Within ML-r2SCAN with HSE06 band edges, a Te-on-Se antisite defect in ordered ZnSe0.875Te0.125 (No. 216) (in the growth that favours it most) (remark: further charges may be stable) is found to have a formation energy (E_F = E_g/2) of 0.05 eV. Within an ML model of the study of a defect (r2SCAN+rVV10, against HSE06's band edges), a F dopant on a S site in Ag2S3 (No. 43) (remark: further charges may be stable) is found to have a ΔE_f of the defect at midgap under optimal growth conditions for its formation of 0.59 eV. A Se-on-Mn antisite defect in ordered MnSe0.875S0.125 (No. 216) (in the growth that favours it most) was studied in ML-r2SCAN with HSE06 band edges (remark: further charges may be stable), where its formation energy (E_F = E_g/2) equals 1.83 eV. Within ML-r2SCAN with HSE06 band edges, a Ni dopant on a Li site in antifluorite Li2O (in the growth that favours it most) (remark: further charges may be stable) is found to have a formation energy (E_F = E_g/2) of 1.98 eV. Within ML-r2SCAN with HSE06 band edges, a Be vacancy defect in BeAg2GeS4 (No. 82) (in the growth that favours it most) (remark: further charges may be stable) is found to have a formation energy (E_F = E_g/2) of 0.58 eV. A F dopant on a Se site in Ir2TlSe3 (No. 164) (in the growth that favours it most) was studied in ML-r2SCAN with HSE06 band edges (remark: further charges may be stable), where its formation energy (E_F = E_g/2) equals 1.90 eV. Interstitial H in ScTaO4 (P2/c) was studied in an ML model of the study of a defect (r2SCAN, against HSE06's band edges) (remark: further charges may be stable), where its ΔE_f of the defect at midgap under optimal growth conditions for its formation equals 0.48 eV. An O dopant on a Sb site in Cu3SbSe3 (No. 62) (in the growth that favours it most) was studied in ML-r2SCAN with HSE06 band edges (remark: further charges may be stable), where its formation energy (E_F = E_g/2) equals 1.68 eV. Within ML-r2SCAN with HSE06 band edges, a Br dopant on an O site in ZnO (No. 225) (in the growth that favours it most) (remark: further charges may be stable) is found to have a formation energy (E_F = E_g/2) of 1.86 eV. Interstitial H in Sn2O6S (No. 15) was studied in an ML model of the study of a defect (r2SCAN, against HSE06's band edges) (remark: further charges may be stable), where its ΔE_f of the defect at midgap under optimal growth conditions for its formation equals 1.08 eV. Within an ML model of the study of a defect (r2SCAN, against HSE06's band edges), a N dopant on a P site in BPH (No. 186) (remark: further charges may be stable) is found to have a ΔE_f of the defect at midgap under optimal growth conditions for its formation of 2.51 eV. Within ML-r2SCAN+rVV10 with HSE06 band edges, a Si dopant on a Pb site in PbS (No. 225) (in the growth that favours it most) (remark: further charges may be stable) is found to have a formation energy (E_F = E_g/2) of 1.20 eV.